Learned estimates of DFT results (not first-principles results).

amorphous As97Sc3 oxynitride with 23% N by ML-r2SCAN (remark: a learned potential made the glass) => estimated gap with tail states 2.5 eV
amorphous Si0.44Y0.37La0.19O1.72 by ML-r2SCAN (remark: a learned potential made the glass) => estimated gap with tail states 4.5 eV
amorphous Y0.41Si0.32Al0.21Sr0.06O1.63 by ML-HSE06 (remark: a learned potential made the glass) => estimated gap with tail states 5.5 eV
amorphous Si0.8Ti0.17Mg0.03O1.97 by ML-r2SCAN (remark: a learned potential made the glass) => estimated gap with tail states 3.4 eV
amorphous Si60Ta29Sc11 oxide by ML-HSE06 (remark: a learned potential made the glass) => estimated gap with tail states 5.2 eV
amorphous Si0.11Sb0.23Te0.44Se0.22 by ML-HSE06 (remark: a learned potential made the glass) => estimated gap without tail states 1.6 eV
amorphous Si67Sr23Al10 oxynitride with 31% N by ML-HSE06 (remark: a learned potential made the glass) => estimated gap with tail states 4.4 eV
amorphous Ge0.19Si0.18As0.46Te0.17 by ML-HSE06 (remark: a learned potential made the glass) => estimated gap without tail states 1.6 eV